ML-r²SCAN predicts that crystalline ZrC on amorphous ZrO2 (remark: a learned potential made the glass; this method failed a lab check) has an effective work function of 4.4 eV.
ML-r²SCAN predicts that crystalline NbZr on top of amorphous ZrO2 (remark: a learned potential made the glass; this method failed a lab check) has an effective work function of 3.6 eV.
ML-r²SCAN gives crystalline Zr3Sc on top of amorphous Al2O3 (remark: a learned potential made the glass; this method failed a lab check) an effective work function of 3.5 eV.
ML-r²SCAN predicts that TiSi on amorphous HfO2 (remark: a learned potential made the glass; this method failed a lab check) has an effective work function of 3.7 eV.
ML-r²SCAN gives crystalline Mo3ZrC4 on top of amorphous ZrO2 (remark: a learned potential made the glass; this method failed a lab check) an effective work function of 4.1 eV.
ML-r²SCAN gives BaCo on top of amorphous Al2O3 (remark: a learned potential made the glass; this method failed a lab check) an effective work function of 3.2 eV.
ML-r²SCAN predicts that CaIn on amorphous HfO2 (remark: a learned potential made the glass; this method failed a lab check) has an effective work function of 3.3 eV.
ML-r²SCAN gives Sr3Ir on amorphous HfO2 (remark: a learned potential made the glass; this method failed a lab check) an effective work function of 3.2 eV.
ML-r²SCAN gives crystalline AgPd on amorphous HfO2 with 7 O/nm² between them (remark: a learned potential made the glass; this method failed a lab check) an effective work function of 6.4 eV.
ML-r²SCAN gives Os3Al on top of amorphous Al2O3 (remark: a learned potential made the glass; this method failed a lab check) an effective work function of 4.2 eV.
ML-r²SCAN predicts that crystalline Hf3YN4 on top of amorphous HfSiO4, interfacial oxygen 4.5 nm⁻² (remark: a learned potential made the glass; this method failed a lab check) has an effective work function of 4.1 eV.
ML-r²SCAN gives largely disordered Lu3Nb on top of amorphous Al2O3 (remark: a learned potential made the glass; this method failed a lab check) an effective work function of 3.3 eV.
ML-r²SCAN gives Mo3Ru on top of amorphous HfO2, interfacial oxygen 2 nm⁻² (remark: a learned potential made the glass; this method failed a lab check) an effective work function of 4.2 eV.
ML-r²SCAN gives Hf3Pt on top of amorphous ZrO2, interfacial oxygen 2 nm⁻² (remark: a learned potential made the glass; this method failed a lab check) an effective work function of 3.6 eV.
ML-r²SCAN gives Zr3Ca on top of amorphous HfO2 (remark: a learned potential made the glass; this method failed a lab check) an effective work function of 3.3 eV.
ML-r²SCAN predicts that Tl3Nb on top of amorphous HfO2 (remark: a learned potential made the glass; this method failed a lab check) has an effective work function of 3.9 eV.
ML-r²SCAN predicts that Ni3Ga on top of amorphous SiO2 (remark: a learned potential made the glass; this method failed a lab check) has an effective work function of 4.3 eV.
ML-r²SCAN predicts that Ga3Ca on top of amorphous ZrO2 (remark: a learned potential made the glass; this method failed a lab check) has an effective work function of 3.6 eV.
ML-r²SCAN predicts that MoV on top of amorphous Al2O3 (remark: a learned potential made the glass; this method failed a lab check) has an effective work function of 3.9 eV.
ML-r²SCAN predicts that Ga3Pb on top of amorphous ZrO2 (remark: a learned potential made the glass; this method failed a lab check) has an effective work function of 4.0 eV.
ML-r²SCAN predicts that BaSi on top of amorphous ZrO2 (remark: a learned potential made the glass; this method failed a lab check) has an effective work function of 3.6 eV.
ML-r²SCAN predicts that crystalline MoWC2 on amorphous ZrO2 (remark: a learned potential made the glass; this method failed a lab check) has an effective work function of 4.2 eV.
ML-r²SCAN predicts that NiZr on top of amorphous Al2O3, interfacial oxygen 7 nm⁻² (remark: a learned potential made the glass; this method failed a lab check) has an effective work function of 3.9 eV.
ML-r²SCAN gives crystalline Nb3Cr on top of amorphous HfO2, interfacial oxygen 7 nm⁻² (remark: a learned potential made the glass; this method failed a lab check) an effective work function of 4.1 eV.
ML-r²SCAN predicts that crystalline NbTaC2 on top of amorphous SiO2 (remark: a learned potential made the glass; this method failed a lab check) has an effective work function of 4.0 eV.
ML-r²SCAN predicts that Sr3Co on top of amorphous Al2O3 (remark: a learned potential made the glass; this method failed a lab check) has an effective work function of 3.2 eV.
ML-r²SCAN gives crystalline CuNi on top of amorphous SiO2 (remark: a learned potential made the glass; this method failed a lab check) an effective work function of 4.7 eV.
ML-r²SCAN gives Ba3Hf on amorphous SiO2 (remark: a learned potential made the glass; this method failed a lab check) an effective work function of 2.8 eV.
ML-r²SCAN gives Cu3Ru on top of amorphous SiO2 (remark: a learned potential made the glass; this method failed a lab check) an effective work function of 4.1 eV.
ML-r²SCAN gives CoY on amorphous Al2O3 (remark: a learned potential made the glass; this method failed a lab check) an effective work function of 3.3 eV.
ML-r²SCAN gives Pt3Co on amorphous SiO2 (remark: a learned potential made the glass; this method failed a lab check) an effective work function of 5.0 eV.
ML-r²SCAN predicts that crystalline Hf3ZrC4 on top of amorphous Al2O3 (remark: a learned potential made the glass; this method failed a lab check) has an effective work function of 4.6 eV.